Estimates, from a fitted model

# ML-estimated formation enthalpy [eV/atom]
Li-Pa-In compound Li17Pa3In4 is -0.17
U0.96Dy0.04B4 (uranium dysprosium boride) is -0.58
perovskite strontium plutonate is -3.45
Ac-Nb compound Ac2Nb is 0.05
CaPuO3 (calcium plutonium oxide) is -3.47
UMnH2O5 is -2.26
Ru-Th compound RuTh is -0.51
S4SrU (No. 57) is -1.76
U0.4Ti2.6O6 (uranium titanium oxide) is -3.34
Al2CuPo3Cl14 is -1.13
U0.5Ti2.5O6 (uranium titanium oxide) is -3.36
uranium sesquioxide (U2O3) is -3.39
U0.99Ce0.01Sb2 (uranium cerium antimonide) is -0.62
Li2Th is 0.01
GeSe4Th is -1.15
La-U-Rh compound La3U2Rh6 is -0.68